Compound; Space group; System; Functional; Remark; Result
tetragonal Ga₃SnP₃Pt₂; P4/mmm, #123; -; ML-r2SCAN; -; bulk modulus B 113 GPa
orthorhombic intermetallic HfAgHg; Cmcm, #63; -; ML-LDA; -; predicted energy band gap 0.0 eV
GdSc6CrAtS2O13; P-1; -; ML-PBE0; -; ε_inf 4.3
cubic SnTe (110) on top of cubic CaO (100); -; -; ML-r2SCAN+rVV10 with HSE06 band edges; -; hole barrier from SnTe into CaO 2.3 eV
La3Ir on amorphous ZrO2; -; -; ML-r2SCAN; a learned potential made the glass; unrelaxed interfacial separation energy per unit area 3.5 J/m^2
tetragonal UFe₂Sb₂ (uranium iron antimonide); I4/mmm, #139; neutral V(Sb) defect, Sb-rich conditions; ML-r2SCAN; -; defect formation energy 1.8 eV
hexagonal La₁₀Ga₃As₃ (lanthanum gallium arsenide); P-62m, #189; -; ML-r2SCAN; -; ħω_p 1.6 eV
Sc3MgOs2; P4/mmm; Sc migration by the vacancy mechanism, path: the easiest; ML-r2SCAN on a learned potential's paths; -; migration barrier 1.0 eV
monoclinic FeAs₄ (iron arsenide); C2/m, #12; -; ML-r2SCAN; -; average LTC at 300 K excluding isotope scattering, from r2SCAN Boltzmann transport calculations 27 W/mK
tetragonal intermetallic In₉W; P4/mmm, #123; -; ML-r2SCAN; -; bulk modulus B 52 GPa
L12-ordered CuAu₃ (111) grown on orthorhombic SrSnO₃ (010); -; -; ML-r2SCAN+rVV10; this method failed a lab check; work of separation W_sep 1.4 J/m^2
film of V₅Si₃ on 6H-SiC (0001); -; -; ML-r2SCAN with HSE06 band edges; this method failed a lab check; n-type Schottky barrier height 1.0 eV
ScOs6C4; R-3m; -; ML-r2SCAN; -; enthalpy of formation 0.0 eV/atom
HfSn2IrO8; R3m; (11-20) surface; ML-r2SCAN; -; ionization potential 6.3 eV
EuLiSi; Pnma; Eu and Li on each other's sites, charge: 0; ML-r2SCAN; -; close anti-site pair energy 1.5 eV
IrRu–HfO₂ interface, with 4.5 O/nm² at the interface; -; -; ML-r2SCAN; "a learned potential made the glass; this method failed a lab check"; Φ_m,eff 5.2 eV
Tm9Mn4SnO23; R3m; -; ML-r2SCAN+U; -; hole effective mass m_h* 6 m0
film of Lu on 6H-SiC (0001); -; -; ML-r2SCAN; -; γ_int 0.4 J/m^2
interface of InₓAl₁₋ₓAs (x = 0.1875) with Zn₀.₈₇₅Mg₀.₁₂₅S₀.₀₆₂₅Se₀.₉₃₇₅, (110) orientation, at the in-plane lattice constant of In₀.₁₈₇₅Al₀.₈₁₂₅As; -; -; ML-HSE06 with spin–orbit coupling; this method failed a lab check; electron barrier from In₀.₁₈₇₅Al₀.₈₁₂₅As into Zn₀.₈₇₅Mg₀.₁₂₅S₀.₀₆₂₅Se₀.₉₃₇₅ -0.4 eV
cubic rubidium bromide; Fm-3m, #225; -; ML-r2SCAN+rVV10; without LO-TO splitting; ω_max(Γ) 105 cm^-1
Ag2CdGeSe4; I-42m; Ag and Cd on each other's sites, charge: 0; ML-r2SCAN; -; close anti-site pair energy 0.1 eV
monoclinic Ag₂CoGa₂O₆ (silver cobalt gallium oxide); C2/m, #12; -; ML-r2SCAN+U; -; hole effective mass m_h* 1.7 m0
In0.9375Al0.0625P/In0.4375Al0.5625As0.5P0.5 on InP(001); -; -; ML-HSE06 with spin–orbit coupling; this method failed a lab check; electron barrier from In₀.₉₃₇₅Al₀.₀₆₂₅P into In₀.₄₃₇₅Al₀.₅₆₂₅As₀.₅P₀.₅ 0.4 eV
a-Pb₁₆.₉Al₁₃.₆Hf₁₀.₇O₅₈.₈; -; -; ML-r2SCAN; a learned potential made the glass; low-frequency dielectric constant 17
interface of GaAs₁₋ₓPₓ (x = 0.9375) with InₓAl₁₋ₓAs (x = 0.75), (001) orientation, at the in-plane lattice constant of InP; -; -; ML-HSE06 with spin–orbit coupling; this method failed a lab check; electron barrier from GaAs₀.₀₆₂₅P₀.₉₃₇₅ into In₀.₇₅Al₀.₂₅As -0.2 eV
Na11Te4O16; C2/m; -; ML-r2SCAN; -; shear modulus 38 GPa
Ca2SiO4; P21/c; Li on Ca's site; ML-DD-RSH-CAM; further charges may be stable; acceptor ionization energy (0/−) 2.3 eV
monoclinic Cu₂ZnSiTe₂Se₂; C2, #5; P(Si) defect; an ML model of the study of a defect (r2SCAN, against HSE06's band edges); further charges may be stable; defect formation energy at mid-gap under the most favorable growth conditions 2.0 eV
tetragonal ZrTi₈GeC₂; P4/mmm, #123; (1 1 0) surface; an ML model of the study of adsorption in HSE06 (starting from r2SCAN's structures); -; adsorption energy E_ads of H at the HSE06 level -1.2 eV
YbIrIn; Pnma; neutral In vacancy, In-rich; ML-r2SCAN; -; defect formation energy 2.3 eV
hexagonal Nb₃Te₄ (10-10) on top of cubic perovskite RbCaF₃ (110); -; -; ML-r2SCAN+rVV10 with HSE06 band edges; this method failed a lab check; n-type Schottky barrier height 2.0 eV
Ge/YO₀.₆N₀.₆ interface; -; -; ML-r2SCAN with hybrid band edges; "a learned potential made the glass; this method failed a lab check"; conduction band offset (barrier for electrons) 1.2 eV